Machine-learning estimates, not calculations

| formula | space group | case | theory | result |
|---|---|---|---|---|
| ZnO | - | interstitial In with charge +1, wurtzite | ML-predicted HSE06 | rate-limiting migration barrier 0.88 eV |
| SiC | - | Mn substituting Si and migrating via a Si vacancy [0], 4H | estimated r2SCAN | long-range migration barrier 4.59 eV |
| TiO2 | I41/amd | F migration by the vacancy mechanism, anatase, on O's site, paired with a vacancy of O, charge +1 | ML-predicted r2SCAN | migration enthalpy 2.29 eV |
| CdTe | - | mobile interstitial Co [-1], zinc-blende | surrogate r2SCAN | migration enthalpy 0.6 eV |
| NiSi | - | Cu_Si with a neighbouring V_Si, orthorhombic | estimated r2SCAN | long-range migration barrier 1.66 eV |
| ZrO2 | P21/c | Zr-site Fe with an adjacent Zr vacancy with charge -5, monoclinic | estimated HSE06 | migration enthalpy 2.28 eV |
| monoclinic HfO2 | - | I_O–V_O pair in charge state +1 | ML-predicted r2SCAN | long-range migration barrier 3.2 eV |
| cuprite Cu2O | - | mobile interstitial Al with charge +3 | surrogate HSE06 | migration barrier 0.73 eV |